YScTe3 [R3m] | ML-r2SCAN+rVV10 | average LTC at room temperature excluding isotope scattering, from r2SCAN Boltzmann transport calculations 4.3 W/m·K
Ga2TiO6(311) surface [Pbcn] | ML-r²SCAN | valence band maximum below the vacuum level 7.09 eV
amorphous Si53La47 oxide | ML-r2SCAN+rVV10 (remark: a learned potential made the glass) | mass density 4.53 g/cm^3
Ag4Ni3Cu [C2/m] | ML-r²SCAN | E_f 0.18 eV per atom
amorphous As83Y17 oxynitride with 38% N | ML-r²SCAN (remark: a learned potential made the glass) | estimated gap with tail states 2.56 eV
ZrAlSi(011) surface [Cmcm] | ML-r²SCAN | WF 4.12 eV
Ag2CdGeO2Se2 [C2] | ML-r²SCAN | modulus of rigidity 14.1 GPa
GdVBi2 [P4/nmm] | ML-r2SCAN+rVV10 | estimated band gap 0.00 eV
Rb2UO4 [I4/mmm] | ML-r²SCAN | static ε_r 11.2
Hf6Mo3Sn4C6 [P-3m1] | ML-r²SCAN | modulus of rigidity 90 GPa
B19H16As2 [P-1] | ML-r2SCAN+rVV10 | average electron effective mass 3.8 m₀
Sr2MnMoO6 [I4/m] | ML-HSE06 | estimated band gap 1.15 eV
Rb2CuMgF6 [P4/mmm] | ML-HSE06 | estimated band gap 3.10 eV
yttrium-antimony-sulfur glass (9 at.% Y, 58 at.% Sb and 33 at.% S) | ML-r2SCAN with HSE06's shift (remark: a learned potential made the glass; this method failed a lab check) | estimated Tauc gap 0.57 eV
Tc3Sn on amorphous SiO2 | ML-r²SCAN (remark: a learned potential made the glass; this method failed a lab check) | effective work function of the metal on the dielectric 4.33 eV
Zr2ZnSb3(110) surface [P-4m2] | ML-r²SCAN | surface formation energy 0.99 J m-2
InP/In0.4375Al0.3125Ga0.25As heterojunction, coherently strained to (001)-oriented In0.625Al0.375As | ML-HSE06+SOC (remark: this method failed a lab check) | barrier height for electrons going from InP to In0.4375Al0.3125Ga0.25As 0.00 eV
C17H16HgO2Se2 [P21] | ML-r2SCAN+rVV10 | average electron effective mass 3.5 m₀
Y5In7Sb3As7 [P4_2/mnm] | ML-r2SCAN+rVV10 | modulus of rigidity 33.9 GPa
BeZnSi2P4 [I-4], Ni substituting for Zn | ML-r2SCAN with HSE06 band edges (remark: further charges may be stable) | transition level ε(1+/0) measured from the VBM 0.31 eV
Sr3MnCl8 [C222] | ML-r2SCAN+rVV10 | hole effective mass m_h* 6.8 m₀
Na2MgV3O8 [R3] | ML-r²SCAN | modulus of rigidity 47.9 GPa
a-B0.7Ho0.3O1.5–monolayer MoS2 interface | ML-r2SCAN with hybrid band edges (remark: a learned potential made the glass; this method failed a lab check; 4f levels left out) | electron injection barrier 3.21 eV
melilite-type Gd2Be2GeO7, Na at an interstitial site | an ML model of the study of a defect (r2SCAN, against HSE06's band edges) (remark: further charges may be stable) | E_form (mid-gap Fermi level, growth conditions favoring the defect) 2.45 eV
LaSeF(10-12) covered by CaCd2P2(0001) | ML-r2SCAN+rVV10 (remark: this method failed a lab check) | ideal work of separation 0.80 J m-2
BaAgAs [P6_3/mmc], Ba vacancy migration, path: the easiest | ML-r2SCAN+rVV10 on a learned potential's paths | E_mig 1.62 eV
YIr2(111)/GaF3(0001) interface | ML-r2SCAN+rVV10 with HSE06 band edges (remark: this method failed a lab check) | n-type barrier height 0.85 eV
CaTiF6 [Fmm2] | ML-r²SCAN | bulk modulus B_0 39.6 GPa
Pb16MnTi15O48 [Fm-3m] | ML-r2SCANh | estimated band gap 2.57 eV
indium-nitrogen-hydrogen glass (37 at.% In, 44 at.% N and 19 at.% H, ρ = 2.355 g/cm³) | ML-r2SCAN+rVV10 (remark: a learned potential made the glass) | per-atom formation energy -0.21 eV per atom
c-BN(110) covered by RhGe | ML-r²SCAN | interface energy per unit area 3.99 J m-2
AlScO3/NaTaO3 heterojunction, coherently strained to (001)-oriented SrTiO3 | an ML model of a dielectric-dependent hybrid+SOC (remark: this method failed a lab check) | barrier height for electrons going from AlScO3 to NaTaO3 -2.24 eV